ML-r²SCAN+rVV10 predicts that amorphous Zn69Ga31 oxide (remark: a learned potential made the glass) has a tensile modulus of 92 GPa.

ML-r²SCAN+rVV10 predicts that amorphous B₀.₄Si₀.₃₅Al₀.₂₅O₁.₆₇₅ (remark: a learned potential made the glass) has a tensile modulus of 54 GPa.

ML-DFT-r2SCAN gives amorphous Ni₀.₄₇Ta₀.₁B₀.₄₃ (remark: a learned potential made the glass; the modulus is about 15% above a fully relaxed glass's) a tensile modulus of 199 GPa.

ML-r²SCAN+rVV10 predicts that amorphous Ge₀.₁₂Sb₀.₈₈ (remark: a learned potential made the glass) has a tensile modulus of 33 GPa.

ML-DFT-r2SCAN gives Ni₀.₅₆Cu₀.₃₇Ge₀.₀₇ glass (remark: a learned potential made the glass; the modulus is about 15% above a fully relaxed glass's) a tensile modulus of 104 GPa.

ML-r²SCAN+rVV10 gives amorphous Ta₀.₇₄Ti₀.₂₆O₂.₃₇ (remark: a learned potential made the glass) a tensile modulus of 96 GPa.

ML-r²SCAN+rVV10 gives amorphous Nb₀.₈₄Ga₀.₁₁Ge₀.₀₅O₂.₃₆₅ (remark: a learned potential made the glass) a tensile modulus of 65 GPa.

ML-r²SCAN+rVV10 predicts that amorphous Hf65B32Ge3 oxide (remark: a learned potential made the glass) has a tensile modulus of 119 GPa.

ML-r²SCAN+rVV10 predicts that amorphous Co₀.₁₉Ge₀.₄₃Se₀.₃₈ (remark: a learned potential made the glass) has a tensile modulus of 48 GPa.

ML-r²SCAN+rVV10 predicts that amorphous Ta55Si25Hf20 oxide (remark: a learned potential made the glass) has a tensile modulus of 87 GPa.

ML-DFT-r2SCAN gives amorphous Co₀.₀₇Si₀.₀₆B₀.₂₃H₀.₆₄ (remark: a learned potential made the glass; the modulus is about 15% above a fully relaxed glass's) a tensile modulus of 77 GPa.

ML-r²SCAN+rVV10 gives amorphous Nb₀.₁As₀.₂₇Te₀.₆₃ (remark: a learned potential made the glass) a tensile modulus of 22 GPa.

ML-r²SCAN+rVV10 predicts that amorphous SiAlOxNy (Si:Al = 93:7, O:N = 41:59) (remark: a learned potential made the glass) has a tensile modulus of 186 GPa.

ML-r²SCAN+rVV10 predicts that amorphous SiLaOxNy (Si:La = 55:45, O:N = 72:28) (remark: a learned potential made the glass) has a tensile modulus of 92 GPa.

ML-r²SCAN+rVV10 gives amorphous B40Si30Zn30 oxide (remark: a learned potential made the glass) a tensile modulus of 53 GPa.

ML-r²SCAN+rVV10 gives amorphous Si92Ni8 oxide (remark: a learned potential made the glass) a tensile modulus of 68 GPa.

ML-DFT-r2SCAN predicts that Zr₀.₆₂Ti₀.₂₃Nb₀.₁₅ glass (remark: a learned potential made the glass; the modulus is about 15% above a fully relaxed glass's) has a tensile modulus of 68 GPa.

ML-r²SCAN+rVV10 predicts that amorphous La44Zr25Fe20Hf11 oxide (remark: a learned potential made the glass) has a tensile modulus of 99 GPa.

ML-r²SCAN+rVV10 gives amorphous Ta₀.₇₂N₀.₂₈ (density 2.591 g/cm³) (remark: a learned potential made the glass) a tensile modulus of 268 GPa.

ML-r²SCAN+rVV10 predicts that amorphous Ta₀.₁₆Si₀.₆₃H₀.₂₁ (density 2.148 g/cm³) (remark: a learned potential made the glass) has a tensile modulus of 105 GPa.

ML-DFT-r2SCAN predicts that Co₀.₇₈Lu₀.₁₂Hf₀.₁ glass (remark: a learned potential made the glass; the modulus is about 15% above a fully relaxed glass's) has a tensile modulus of 124 GPa.

ML-r²SCAN+rVV10 predicts that amorphous Zr78Si18N4 oxide (remark: a learned potential made the glass) has a tensile modulus of 123 GPa.

ML-r²SCAN+rVV10 gives amorphous WPbLaOxNy (W:Pb:La = 46:29:25, O:N = 88:12) (remark: a learned potential made the glass) a tensile modulus of 47 GPa.

ML-DFT-r2SCAN predicts that Fe₀.₆₄Ta₀.₁₇P₀.₁₉ glass (remark: a learned potential made the glass; the modulus is about 15% above a fully relaxed glass's) has a tensile modulus of 157 GPa.

ML-r²SCAN+rVV10 predicts that amorphous Si52Cu48 oxynitride with 33% N (remark: a learned potential made the glass) has a tensile modulus of 99 GPa.

ML-r²SCAN+rVV10 predicts that amorphous Sb30Zr7Te27S36 (remark: a learned potential made the glass) has a tensile modulus of 23 GPa.

ML-r²SCAN+rVV10 predicts that amorphous Al₀.₄₄As₀.₀₃Se₀.₅₃ (remark: a learned potential made the glass) has a tensile modulus of 40 GPa.

ML-r²SCAN+rVV10 predicts that amorphous Al₀.₈Na₀.₁₁Zr₀.₀₉O₁.₄₃₅ (remark: a learned potential made the glass) has a tensile modulus of 135 GPa.

ML-r²SCAN+rVV10 gives amorphous Zn₀.₆₉Sn₀.₁₂Ge₀.₁W₀.₀₉O₁.₄ (remark: a learned potential made the glass) a tensile modulus of 90 GPa.

ML-r²SCAN+rVV10 gives amorphous Si₀.₄₇Ca₀.₄₁Hf₀.₁₂O₁.₅₉ (remark: a learned potential made the glass) a tensile modulus of 78 GPa.

ML-r²SCAN+rVV10 gives amorphous Hf85Si15 oxynitride with 35% N (remark: a learned potential made the glass) a tensile modulus of 156 GPa.

ML-r²SCAN+rVV10 gives amorphous Ca48La25Zr19Al8 oxide (remark: a learned potential made the glass) a tensile modulus of 85 GPa.